{"compound": "HfGe2 on Ga2AsP(110)", "method": "ML-r²SCAN", "specific interfacial energy [J/m²]": 0.62}
{"compound": "Zr2Ge3", "space_group": "Fmmm, orthorhombic", "method": "ML-r2SCAN, quasi-harmonic to first order", "average linear CTE at 300 K (r2SCAN) [ppm/K]": 10.7}
{"compound": "Si0.75Ge0.15625Sn0.09375/Al1−xGax (x = 0.28125) interface on a (110) Ge substrate", "method": "ML-HSE06 with spin–orbit coupling", "remark": "this method failed a lab check", "conduction band lineup (second layer measured from the first layer) [eV]": 0.26}
{"compound": "cubic boracite Mg3B7O13Cl", "method": "ML-HSE06", "predicted electronic band gap [eV]": 7.95}
{"compound": "Ba2HfTe4", "space_group": "P21/m, monoclinic", "method": "ML-r2SCAN+rVV10", "m_e* [m_0]": 0.78}
{"compound": "TaPd2Se4", "space_group": "P21/m", "system": "(100) surface", "method": "ML-r²SCAN", "surface energy σ [J/m²]": 0.15}
{"compound": "amorphous Ge29Te47Se24", "method": "ML-r2SCAN+rVV10", "remark": "a learned potential made the glass", "tensile modulus [GPa]": 19.0}
{"compound": "Cs2InScTe4", "space_group": "I-42m", "method": "ML-r2SCAN+rVV10", "formation energy [eV atom⁻¹]": -1.15}
{"compound": "ScAlB4", "space_group": "P6/mmm", "system": "Sc migration by the vacancy mechanism, path: the easiest", "method": "ML-r2SCAN on a learned potential's paths", "E_m [eV]": 3.32}
{"compound": "Pd3TiTe4", "space_group": "P-43m, cubic", "method": "ML-r²SCAN", "plasma energy [eV]": 2.75}
{"compound": "AlSb2Te", "space_group": "P4/mmm, tetragonal", "system": "(113) surface plane", "method": "ML-r2SCAN+rVV10", "work function [eV]": 4.43}
{"compound": "SmPO4", "space_group": "P-1", "system": "(001) surface", "method": "ML-r²SCAN", "remark": "4f levels left out", "IP [eV]": 7.40}
{"compound": "Nb3MnC", "space_group": "Cm, monoclinic", "method": "ML-r²SCAN", "formation energy [eV atom⁻¹]": -0.26}
{"compound": "KInSb2", "space_group": "P42/mnm", "method": "ML-r2SCAN+rVV10", "formation energy [eV atom⁻¹]": -0.39}
{"compound": "Hf2MnZn", "space_group": "P4/mmm", "system": "(001) surface", "method": "ML-r²SCAN", "work function [eV]": 3.98}
{"compound": "Eu3Gd3V4N12", "space_group": "P1, triclinic", "method": "ML-HSE06", "predicted electronic band gap [eV]": 0.45}
{"compound": "single-layer PtTe2 contacted by IrO2 (110)", "method": "ML-r2SCAN+rVV10 with HSE06 band edges", "remark": "this method failed a lab check", "Φ_Bn [eV]": 0.81}
{"compound": "LaAl5ZnTe6S4", "space_group": "P-1, triclinic", "method": "ML-r2SCAN+rVV10", "predicted electronic band gap [eV]": 2.24}
{"compound": "a-HfZrLaOx (Hf:Zr:La = 50:27:23)", "method": "ML-r2SCAN with HSE06's shift", "remark": "a learned potential made the glass; this method failed a lab check", "predicted optical band gap (Tauc) [eV]": 5.32}
{"compound": "NbNi12Sb3", "space_group": "Pmm2", "system": "neutral Sb vacancy, Sb-rich", "method": "ML-r²SCAN", "defect formation energy [eV]": 1.92}
{"compound": "Pmna PdP2O6 (010)/F-43m ScNiBi (100)", "method": "ML-r2SCAN+rVV10", "remark": "this method failed a lab check", "work of interfacial separation [J/m²]": 1.56}
{"compound": "manganese(II) tetrafluoroborate", "space_group": "Pnma, orthorhombic", "method": "ML-r2SCAN+U", "effective hole mass [m_0]": 29.9}
{"compound": "InAs1−xPx (x = 0.4375)/InxAl1−xAs (x = 0.1875) interface on a (001) GaP substrate", "method": "ML-HSE06 with spin–orbit coupling", "remark": "this method failed a lab check", "valence band lineup (first layer measured from the second layer) [eV]": 0.47}
{"compound": "Ni (001) in contact with YPO4 (100)", "method": "ML-r2SCAN+rVV10 with HSE06 band edges", "Φ_Bn [eV]": 3.66}